# Properties predicted by machine learning for known or invented materials (not first-principles results)

monolayer SnS/NbN(100) interface by ML-r²SCAN+rVV10 → energy per unit area to separate the interface into unrelaxed slabs 1.60 J m⁻²
GaB$_3$SeS$_3$O$_2$ [P-1] by ML-r2SCAN → r2SCAN-calculated ε$_{inf}$ 4.37
Mg$_2$ZnSb$_2$ [Cmc2$_1$], at 300 kelvin by ML-r2SCAN → κ$_L$ (isotopically pure) 0.99 W/(m·K)
YGaSb [Cmcm] by ML-r2SCAN → room-temperature resistivity 24.8 uOhm cm
NaTa$_x$Sb$_{1-x}$O$_3$ (x = 0.25)–NaSbO$_3$ heterointerface, strained to SrTiO$_3$ (001) by an ML model of a dielectric-dependent hybrid + SOC (remark: this method failed a lab check) → conduction band offset E$_c$(NaSbO$_3$) − E$_c$(NaTa$_{0.25}$Sb$_{0.75}$O$_3$) -1.17 eV
CrNb9O7 [P4/mmm] by ML-r2SCAN → estimated electronic band gap 0.00 eV
Li$_{63}$Al$_8$N$_8$ (0001) [P3m1] by ML-r2SCAN → E$_{vac}$ − E$_F$ 3.10 eV
ZrN (zirconium mononitride) [Fm-3m] by ML-PBEsol → B$_0$ 272 GPa
chalcopyrite copper aluminum telluride, vanadium replacing Cu by ML-DD-RSH-CAM (remark: further charges may be stable) → ε(1+/0) − E$_v$ 1.75 eV
Mo$_2$LaFe$_3$O$_9$ [R-3m] by ML-HSE06 → estimated electronic band gap 1.09 eV
HfPdAgIn [Pmm2] by ML-r2SCAN → shear elastic modulus 37.6 GPa
diamond-structured C(111)/Ga(010) interface by ML-r²SCAN+rVV10 with HSE06 band edges → Schottky barrier Φ$_n$ 3.90 eV
SnSe$_2$ (tin(IV) selenide) [I4/mcm], neutral point defect $\mathrm{V_{Se}}$, selenium-rich environment by ML-r²SCAN+rVV10 → E$_f$ 0.76 eV
Sr4Ta2O9 [P63/m], V on Ta's site by ML-r²SCAN with HSE06 band edges (remark: further charges may be stable) → ε(1+/0) − E$_v$ 1.28 eV
V$_6$CO$_2$ (10-10) [P-31m] by ML-PBEsol → surface formation energy 2.68 J m⁻²
a-Sb$_{0.28}$Te$_{0.72}$ by ML-r²SCAN+D3 (remark: a learned potential made the glass) → ΔE$_f$ 0.02 eV/atom
Fm-3m Ag(111) on Fm-3m Xe(111) by ML-r²SCAN+rVV10 with HSE06 band edges (remark: this method failed a lab check) → Schottky barrier Φ$_n$ 2.89 eV
ZnGe$_2$Se (0001) [R3m] by ML-r²SCAN+rVV10 → surface formation energy 0.80 J m⁻²
ScAg4 on AlGaN2(000-1) by ML-r²SCAN with HSE06 band edges (remark: this method failed a lab check) → Schottky barrier Φ$_n$ 1.76 eV
K$_2$LiIn$_2$V$_3$O$_{12}$ [C2/c] by ML-r2SCAN → shear elastic modulus 31.2 GPa
cubic La$_2$O$_3$(110) covered by delafossite PtCoO$_2$(01-12) by ML-r²SCAN+rVV10 with HSE06 band edges (remark: this method failed a lab check) → Schottky barrier Φ$_n$ 2.95 eV
hexagonal ZnO(10-10) on top of zircon-type YVO$_4$(100) by ML-r²SCAN+rVV10 with HSE06 band edges → valence band offset E$_v$(ZnO) − E$_v$(YVO$_4$) 1.41 eV
La$_2$Rh$_5$B$_4$ (001) [Fmmm] by ML-RPBE → energy of hydrogen adsorption with the revised Perdew–Burke–Ernzerhof (RPBE) functional -0.75 eV
La$_5$Ga$_8$Co$_4$Au$_6$ [P4$_2$nm] by ML-r2SCAN → heat of formation -0.59 eV/atom